Estimates, from a fitted model

For each compound: ML-estimated thermal conductivity [W/(cm K)]; ML-estimated Debye temperature [K]
CsTbTe2 (R-3m): 0.0120 164
Tl3PS3: 0.00451 121
LaPO3: 0.0321 386
Bi1.3Al0.7Te3: 0.0078 159
FeHo2S4: 0.0197 282
Si2Ag4SnSe8: 0.00298 176
Lu2HfCr2P2S13: 0.0127 252
HgAl2Te4: 0.0118 182
BCo4Te8: 0.0197 254
Si0.64Sn0.36: 0.353 377
Cd13Te4Se9: 0.0303 174
Ba6La2Ti4O17: 0.0144 375
Li0.79Ag0.21InSe2: 0.0218 208
Cd0.8Be0.2Te: 0.0176 175
TiO3: 0.0491 530
Sr0.9Ca0.1Cl2: 0.0147 241
Mn3Te4P4Pd4: 0.051 199
ZrBr2: 0.0442 215
Ta0.01Cr0.99Si2 (P6222): 0.113 793
CaMg3Si2: 0.0443 525
InS0.2N0.8: 0.197 333
Cu3NbO3.4Te0.6: 0.0150 282
RbY(WO4)2: 0.0281 315
KNd(MoO4)2: 0.0265 314